Crystal & Space group & Functional & Result \\
\hline
Ta$_3$Ge$_6$Te$_2$Rh$_9$ & #194 & ML-r2SCAN meta-GGA & formation energy -0.5 eV/atom \\
Ir$_3$HfB$_2$(0001) slab & #191 & an ML model of the study of adsorption in HSE06 (starting from r²SCAN's structures) & CO adsorption energy (HSE06) -2.2 eV \\